# Neural-network predictions

Calculations on Pm-3m LaAlO3(110) on Fm-3m BaO(100), fit 2 with ML-r²SCAN+rVV10 with HSE06 band edges yield a valence offset (film less substrate) of -2.06 eV.
With ML-r²SCAN+rVV10 with HSE06 band edges, we obtain for the potassium hexachloropalladate(IV) (111)/silicon (111) heterojunction, lattice match 2 a valence offset (film less substrate) of -1.03 eV.
With ML-r²SCAN+rVV10 with HSE06 band edges, we obtain for the SiC2N4 (111)/4H silicon carbide (0001)A heterojunction a valence offset (film less substrate) of -1.23 eV.
With ML-r²SCAN+rVV10 with HSE06 band edges, we obtain for the digallium pentatelluride (101)/CuBS2 (101) heterojunction a valence offset (film less substrate) of 0.14 eV.
With ML-r²SCAN+rVV10 with HSE06 band edges, we obtain for the SiGe (110)/BST50 (110) [perovskite (100)] heterojunction a valence offset (film less substrate) of 2.99 eV.
Calculations on P-3m1 Ac2O3(0001) on I-4 Cu2ZnSnS4(001), fit 2 with ML-r²SCAN+rVV10 with HSE06 band edges yield a valence offset (film less substrate) of -1.47 eV.
With ML-r²SCAN+rVV10 with HSE06 band edges, we obtain for the cubic zinc sulfide (110)/zinc thioaluminate (110) heterojunction a valence offset (film less substrate) of 0.53 eV.
Calculations on the palladium diselenide (001)/chromium nitride (100) heterojunction with ML-r²SCAN+rVV10 with HSE06 band edges yield a valence offset (film less substrate) of 0.41 eV.
Calculations on the potassium triselenide (110)/hafnium disulfide (0001) heterojunction with ML-r²SCAN+rVV10 with HSE06 band edges yield a valence offset (film less substrate) of 1.17 eV.
Calculations on the Sr2PdO3 (001)/silicon (110) heterojunction, lattice match 2 with ML-r²SCAN+rVV10 with HSE06 band edges yield a valence offset (film less substrate) of -0.66 eV.
Calculations on the lead sulfide (100)/barium stannate (110) heterojunction with ML-r²SCAN+rVV10 with HSE06 band edges yield a valence offset (film less substrate) of 2.85 eV.
Calculations on Pnnm InS(100) on P-4m2 InGaSb2(100) [zincblende (110)] with ML-r²SCAN+rVV10 with HSE06 band edges yield a valence offset (film less substrate) of -1.96 eV.
Calculations on the potassium oxide (110)/tantalum oxynitride (100) heterojunction with ML-r²SCAN+rVV10 with HSE06 band edges yield a valence offset (film less substrate) of 1.33 eV.
With ML-r²SCAN+rVV10 with HSE06 band edges, we obtain for the cadmium tin phosphide (100)/boron phosphide (111)B heterojunction, lattice match 2 a valence offset (film less substrate) of -0.04 eV.
Calculations on the potassium iodide (100)/rhombohedral lanthanum aluminate (01-12) heterojunction with ML-r²SCAN+rVV10 with HSE06 band edges yield a valence offset (film less substrate) of -0.01 eV.
Calculations on the potassium hydride (110)/tantalum oxynitride (11-1) heterojunction with ML-r²SCAN+rVV10 with HSE06 band edges yield a valence offset (film less substrate) of 0.30 eV.
Calculations on P42/mnm MgF2(110) on Fm-3m PbF2(111) with ML-r²SCAN+rVV10 with HSE06 band edges yield a valence offset (film less substrate) of -2.57 eV.
With ML-r²SCAN+rVV10 with HSE06 band edges, we obtain for the sodium octafluoroprotactinate(V) (110)/Y3TaO7 (100) heterojunction a valence offset (film less substrate) of -3.29 eV.
With ML-r²SCAN+rVV10 with HSE06 band edges, we obtain for the silica (101) (I-42d)/bismuth dioxide (100) heterojunction a valence offset (film less substrate) of -2.96 eV.
Calculations on the magnesium oxide (100)/lead selenide (111) heterojunction with ML-r²SCAN+rVV10 with HSE06 band edges yield a valence offset (film less substrate) of -2.52 eV.
Calculations on the RbLuO2 (10-14)/tungsten diselenide (0001) heterojunction with ML-r²SCAN+rVV10 with HSE06 band edges yield a valence offset (film less substrate) of -0.12 eV.
Calculations on the calcium sulfate (001)/tellurium dioxide (101) heterojunction with ML-r²SCAN+rVV10 with HSE06 band edges yield a valence offset (film less substrate) of -0.90 eV.
Calculations on the Sr3P2O8 (0001)/ruthenium diphosphide (010) heterojunction, lattice match 2 with ML-r²SCAN+rVV10 with HSE06 band edges yield a valence offset (film less substrate) of -0.14 eV.
Calculations on the SiGe (110)/c-BN (100) heterojunction with ML-r²SCAN+rVV10 with HSE06 band edges yield a valence offset (film less substrate) of 2.52 eV.
Calculations on the sodium fluoride (100)/trigonal zinc chloride (0001) heterojunction with ML-r²SCAN+rVV10 with HSE06 band edges yield a valence offset (film less substrate) of 0.43 eV.
Calculations on the hexagonal cadmium sulfide (10-10)/magnesium antimonide (10-11) heterojunction with ML-r²SCAN+rVV10 with HSE06 band edges yield a valence offset (film less substrate) of -1.88 eV.
Calculations on P63/mmc Li3P(10-10) on Fd-3m Si(100) with ML-r²SCAN+rVV10 with HSE06 band edges yield a valence offset (film less substrate) of -0.51 eV.
Calculations on the Ba2PCl (10-14)/disilicon dinitride oxide (100) heterojunction with ML-r²SCAN+rVV10 with HSE06 band edges yield a valence offset (film less substrate) of 2.92 eV.
With ML-r²SCAN+rVV10 with HSE06 band edges, we obtain for the BaCu2Se2 (101)/actinium chloride (10-10) heterojunction a valence offset (film less substrate) of 3.61 eV.
Calculations on the magnesium telluride (11-20)/silver aluminum telluride (101) heterojunction with ML-r²SCAN+rVV10 with HSE06 band edges yield a valence offset (film less substrate) of -0.65 eV.
With ML-r²SCAN+rVV10 with HSE06 band edges, we obtain for R-3m KLuS2(10-14) on Pbam Bi2Al4O9(010), fit 2 a valence offset (film less substrate) of 1.58 eV.
Calculations on the SrMg2Bi2 (0001)/BaPdS2 (110) heterojunction with ML-r²SCAN+rVV10 with HSE06 band edges yield a valence offset (film less substrate) of 1.48 eV.